Neural-network predictions for materials that may not exist (not simulated directly)

compound; functional; remark; static dielectric constant
amorphous AlSnZnOx (Al:Sn:Zn = 50:35:15); ML-r²SCAN; a learned potential made the glass; 11.7
amorphous Al67Bi28Ta5 oxide; ML-r²SCAN; a learned potential made the glass; 13.9
amorphous Ta–Ga–Te–Se (30 at.% Ta, 11 at.% Ga, 51 at.% Te and 8 at.% Se); ML-r²SCAN; a learned potential made the glass; 19.0
amorphous As–Sb–Te–S (11 at.% As, 50 at.% Sb, 25 at.% Te and 14 at.% S); ML-r²SCAN; a learned potential made the glass; 40.2
amorphous GaSiBiOx (Ga:Si:Bi = 74:14:12); ML-r²SCAN; a learned potential made the glass; 11.3
amorphous Bi–Te–Se (52 at.% Bi, 24 at.% Te and 24 at.% Se); ML-r²SCAN; a learned potential made the glass; 37.1
amorphous TaSiZrOx (Ta:Si:Zr = 42:36:22); ML-r²SCAN; a learned potential made the glass; 11.5
amorphous Si25S75; ML-r²SCAN; a learned potential made the glass; 4.53